Please note that all values here are machine-learned estimates of the indicated method's results, not actual calculations or measurements. Some random noise has been added.

Within estimated r2SCAN, the minimum segregation energy (interface minus semiconductor interior, at the most favourable site) for an interface between ZrMo2 and Si(110) containing one C atom in an interstitial position (remark: an idealized interface) comes to about -2.39 eV.
Estimated r2SCAN predicts the dopant segregation energy for an extra Ti atom between lattice sites located at the Ge(001)/amorphous Al0.8Y0.2O1.5 boundary (remark: an idealized interface; a learned potential made the glass) to be about -3.34 eV.
For reference, the estimated r2SCAN segregation energy (negative when the best interface site is more stable than a site inside the semiconductor) for an interstitial Mo atom in the interfacial region of Lu5Si3/Ge(001) (remark: an idealized interface) is -3.12 eV.
Estimated r2SCAN interface segregation energy for one Ag atom in an interstitial position at the SiGe(110) face beneath a layer of SrSi (remark: an idealized interface): -2.6 eV.
The segregation energy (minimum dopant energy over interface sites minus its energy within the semiconductor) that estimated r2SCAN assigns to P occupying one Si site where Mg meets Si(111) (remark: an idealized interface) is -0.8 eV.
If estimated r2SCAN is used for the Sr (fcc)/Si(110) interface with the Nb_i defect (remark: an idealized interface), the resulting segregation energy per atom (most stable interface position minus a position inside the semiconductor) is -1.79 eV.
